Estimates, from a fitted model

For each compound: ML-estimated low-frequency dielectric constant; ML-estimated melting point T_m [K]
yttrium scandium indium fluoride YScInF9 is 7.2 1400
cesium mercury fluoride Cs4Hg5F14 is 11.5 880
H3EuSi3O9 is 6.6 1200
BaCClNO is 7.9 990
Li2Ce2As3RhO14 is 10.0 1300
BaCaP2H2S8 is 9.3 950
BaAlAsO is 14.7 1800
gadolinium copper sulfide Gd2CuS4 is 17.1 1600
Ag3BSb2O8 is 12.1 1200
TbMnS0.9O2.1 is 18.9 1800
Cu0.98Al0.02O is 11.2 1400
LiCaAsO4 [Pnma] is 8.1 1500
Ca4YBi3O10 is 20.9 1500
ScTaMn2S6 is 23.3 1600
RbTa3Cu2Ge2O14 is 18.3 1700
Eu3Cu2F2O4 is 14.3 1600
tin niobium bromide Sn0.15Nb2.85Br8 is 8.5 930
Mg(LaO2)2 is 30.0 2200
ZnH8TeO8 is 6.9 580
potassium magnesium molybdenum oxide K2Mg2Mo3O12 is 6.7 1200
CsZr2As3O12 [R-3c, no. 167] is 10.8 1700
lead magnesium titanium oxide Pb0.9Mg0.1TiO3 is 95 1400
Na3Ni2SbO6 is 9.1 1700
magnesium arsenide MgAs2 is 13.3 1000
EuNbNi2O6 is 18.8 1900
LiLa3Al6PtO16 is 15.3 1900
MnTeMoO6 [P2_12_12, no. 18] is 14.5 1000
copper tantalum selenide CuTa2Se6 is 18.1 1400
TmBi1.88Y0.12BrO4 is 23.0 1500
Br2.2Cl0.8In is 7.8 640
Ba2ErNbO6 (barium erbium niobate) is 38.0 2700
Ba2In0.75Nd0.25NbMo0.02O6.06 is 37.2 2100